Task: estimate the ML-r2SCAN result for tetragonal Sr2Rh4GaGe3 (P-4m2).
Answer: wavelength (dip in reflectance) 526 nm

Q: What does ML-r2SCAN give for orthorhombic Cu2PdTe4 (Imma)?
A: The wavelength (dip in reflectance) is 495 nm.

Q: What does ML-r2SCAN+rVV10 give for Ac5Sb3 (P63/mcm)?
A: The wavelength (dip in reflectance) is 567 nm.

Q: What does ML-r2SCAN give for tetragonal Mg3In3Ir10 (P4/mmm)?
A: The wavelength (dip in reflectance) is 572 nm.

Q: What does ML-r2SCAN give for orthorhombic V3W2Mo3 (Immm)?
A: The wavelength (dip in reflectance) is 419 nm.

Task: estimate the ML-r2SCAN result for cubic CaPrSc2Co2Ru2 (Fm-3m).
Answer: wavelength (dip in reflectance) 455 nm

Q: What does ML-r2SCAN give for cubic Li2GaCu (F-43m)?
A: The wavelength (dip in reflectance) is 439 nm.

Q: What does ML-r2SCAN give for trigonal Ni4Sb2Ir3Pt (P-3m1)?
A: The wavelength (dip in reflectance) is 477 nm.

Task: estimate the ML-r2SCAN result for orthorhombic ZrNiGa5 (Pnma).
Answer: wavelength (dip in reflectance) 548 nm

Q: What does ML-r2SCAN give for hexagonal ThYIn (P-62m)?
A: The wavelength (dip in reflectance) is 587 nm.

Task: estimate the ML-r2SCAN result for orthorhombic YMgB4 (Immm).
Answer: wavelength (dip in reflectance) 485 nm

Task: estimate the ML-r2SCAN result for tetragonal KCa8LaMg2SnPt2 (P4mm).
Answer: wavelength (dip in reflectance) 446 nm

Task: estimate the ML-r2SCAN result for orthorhombic Y2LaSi4 (Immm).
Answer: wavelength (dip in reflectance) 461 nm

Q: What does ML-r2SCAN give for Sr3Pd4Sn2As2 (P-3m1)?
A: The wavelength (dip in reflectance) is 512 nm.

Q: What does ML-r2SCAN give for orthorhombic Zr3NiS (Cmcm)?
A: The wavelength (dip in reflectance) is 423 nm.

Task: estimate the ML-r2SCAN result for rhombohedral YZn8Pt6 (R-3).
Answer: wavelength (dip in reflectance) 484 nm

Q: What does ML-r2SCAN give for orthorhombic CaIn2AuAl (Imm2)?
A: The wavelength (dip in reflectance) is 518 nm.

Q: What does ML-r2SCAN give for tetragonal TaV3Rh3W (P4/mmm)?
A: The wavelength (dip in reflectance) is 464 nm.

Q: What does ML-r2SCAN give for monoclinic Ti3NbGa2Bi2 (P21/m)?
A: The wavelength (dip in reflectance) is 481 nm.

Task: estimate the ML-r2SCAN result for orthorhombic MgTi3Zn2Pt6 (Imma).
Answer: wavelength (dip in reflectance) 455 nm

Q: What does ML-r2SCAN give for FeAgZn11 (C2/m)?
A: The wavelength (dip in reflectance) is 604 nm.

Task: estimate the ML-r2SCAN result for IrAlGa2 (Cmcm).
Answer: wavelength (dip in reflectance) 498 nm

Task: estimate the ML-r2SCAN result for orthorhombic In2TiGa (Pmma).
Answer: wavelength (dip in reflectance) 482 nm

Q: What does ML-r2SCAN give for tetragonal CaPt3In (I4mm)?
A: The wavelength (dip in reflectance) is 617 nm.

Q: What does ML-r2SCAN give for cubic RuRhAgSi (F-43m)?
A: The wavelength (dip in reflectance) is 513 nm.

Task: estimate the ML-r2SCAN result for tetragonal Pu3In6GePt2 (P-4m2).
Answer: wavelength (dip in reflectance) 456 nm

Q: What does ML-r2SCAN give for InZn2Sc (P4/mmm)?
A: The wavelength (dip in reflectance) is 560 nm.

Q: What does ML-r2SCAN give for Ag2CuAl (P4mm)?
A: The wavelength (dip in reflectance) is 490 nm.

Q: What does ML-r2SCAN+rVV10 give for monoclinic Mn2IrSe6 (C2/m)?
A: The wavelength (dip in reflectance) is 574 nm.

Task: estimate the ML-r2SCAN result for monoclinic Ca2LaHf3Zn3Ir6 (C2/c).
Answer: wavelength (dip in reflectance) 451 nm

Task: estimate the ML-r2SCAN result for CaNi2Al9 (I41/amd).
Answer: wavelength (dip in reflectance) 466 nm

Q: What does ML-r2SCAN give for orthorhombic BaGe2 (Cmmm)?
A: The wavelength (dip in reflectance) is 555 nm.